Surrogate-model predictions for known or invented materials (not first-principles results):

formula, method, remark, change in threshold voltage [V]
amorphous SiO2/HfO2 with an oxide layer of 75% B and 25% Tb, ML-r2SCAN, a learned potential made the glass; this method failed a lab check; the HfO2 is largely crystalline, -0.23
amorphous SiO2/HfO2 with an oxide layer of 50% Li and 50% Tl, ML-r2SCAN, a learned potential made the glass; this method failed a lab check; the HfO2 is largely crystalline, -1.09
amorphous SiO2–HfO2 dielectric stack incorporating a layer of Al–Mg–O with cation fractions of 50% Al and 50% Mg, ML-r2SCAN, a learned potential made the glass; this method failed a lab check; the HfO2 is largely crystalline, -0.13
amorphous SiO2–HfO2 dielectric stack incorporating a layer of Tm–Tl–O with cation fractions of 50% Tm and 50% Tl, ML-r2SCAN, a learned potential made the glass; this method failed a lab check; the HfO2 is largely crystalline, -0.75